Neither calculated nor measured, every value below is a machine-learned model's estimate of what the named method would find. Some random noise has been added.

Result for an interface holding S at 5.1 atoms per nm² between Ni(111) and RuO2(110) (rutile structure) (remark: this method has passed no lab check, and failed one on pairs that react), ML-r2SCAN+rVV10 level, relaxed work of separation: about 1.78 J/m2.
For the Ru(0001)-on-zircon-type YVO4(100) interface carrying 2.2 atoms of Ti per square nanometre (remark: this method failed a lab check: a work of adhesion's change between two substrates), ML-r2SCAN+rVV10 gives the relaxed separation work (lower of the values for leaving the impurity on the film or on the substrate) as 1.8 J/m².
As for an interface holding an amount of Mn equivalent to 2/3 ML between Co(0001) and Sn-ended orthorhombic perovskite-type SrSnO3(010) (remark: not checked against measurements), the relaxed adhesion energy (work per area to split the interface, minimized over which surface keeps the impurity) with ML-r2SCAN comes out at 3.0 J/m².
Based on ML-r2SCAN+rVV10, the impurity-modified work of separation for the Pt(001)/wurtzite-type ZnO(10-10) interface after the addition of 9.5 atoms/nm² of F (remark: this method failed a lab check: a work of adhesion's change between two substrates) is estimated at about 1.04 J/m².
If ML-r2SCAN+rVV10 is used for the Pt(111)/pseudobrookite-type Ta3N5(110) junction incorporating a sheet density of 1.2e15 B atoms per cm² (remark: this method failed its lab check), the resulting interfacial work of separation (both surfaces relaxed, impurity retained by the one that binds it more strongly) is 2.6 J/m2.
Turning to a film of Ag(111) on rhenium diboride-type ReB2(11-20) with 11.4 O atoms per square nanometre at the interface (remark: this method has passed no lab check, and failed one on pairs that react), the ML-r2SCAN+rVV10 relaxed film-substrate work of separation amounts to 1.2 J/m2.
Here the work of separation for Fe(110) on delafossite-type PtCoO2(11-20) with Si at a dose of 5.2e14 cm^-2 between them (remark: not checked against measurements) is given by ML-r2SCAN as 2.45 J/m2.
Question: For an interface holding S at an areal density of 1.9 nm^-2 between CoAl(110) and MgO(001) (rock salt structure) (remark: this method failed a lab check: a work of adhesion's change between two substrates), what is the relaxed separation work (lower of the values for leaving the impurity on the film or on the substrate) in ML-r2SCAN+rVV10? Answer: 0.5 J/m².
The entry for Ga(010) on ThO2(110) (fluorite structure) with N at a coverage of 1.25 ML trapped beneath the film (remark: not checked against measurements) records the ML-r2SCAN relaxed adhesion energy (work per area to split the interface, minimized over which surface keeps the impurity) as 0.3 J/m2.
For the work of separation (relaxed separated slabs minus the joined interface, per unit area, with the impurity on its preferred side) of the Pb(111)/Zr-ended 211 MAX-type Zr2SnC(0001) junction incorporating 4.4 Ti atoms per square nanometre (remark: this method has passed no lab check, and failed one on pairs that react), ML-r2SCAN+rVV10 yields 3.1 J/m².
Property: separation energy per unit area (after relaxation, impurity kept on the side that minimizes the energy); system: the Nb(110)/TiO2-ended BaTiO3(001) (cubic perovskite structure) interface with C at an areal density of 3.2 nm^-2 (remark: this method failed a lab check: a work of adhesion's change between two substrates); ML-r2SCAN+rVV10 value: 3.06 J/m2.
Using ML-r2SCAN, we find that the separation energy per unit area (after relaxation, impurity kept on the side that minimizes the energy) for the Pt(111)/rutile-type TiO2(110) junction incorporating Mg at 2.6 atoms per nm² (remark: not checked against measurements) is 1.4 J/m2.
When RuAl(110) deposited over an amount of B equivalent to 1/4 ML on ReB2(11-20) (rhenium diboride structure) (remark: this method has passed no lab check, and failed one on pairs that react) is treated with ML-r2SCAN+rVV10, the work of adhesion (energy per area to part the interface into relaxed surfaces, leaving the impurity where the energy is lower) is about 5.2 J/m².
The relaxed separation work (lower of the values for leaving the impurity on the film or on the substrate) that ML-r2SCAN assigns to In(101) on δ-MoN-type MoN(0001) with 1.1e15 atoms/cm² of N where the two meet (remark: not checked against measurements) is about 0.32 J/m2.
At the ML-r2SCAN level, the impurity-modified work of separation for CuPd(110)/La2SiO5(-101) (X1 oxyorthosilicate structure) with 8.3e14 atoms/cm² of F between film and substrate (remark: not checked against measurements) is 1.19 J/m².
As for In(101) on rock salt-type ZrC(001) with a sheet density of 1.1e15 N atoms per cm² between them (remark: this method has passed no lab check, and failed one on pairs that react), the interfacial work of separation with ML-r2SCAN+rVV10 comes out at 0.6 J/m2.
If you need the relaxed work of separation (impurity left on the energetically preferred surface) for the Rh(001)/baddeleyite-type HfO2(-111) interface after the addition of 5.7e14 atoms/cm² of O (remark: not checked against measurements), ML-r2SCAN gives 0.9 J/m².
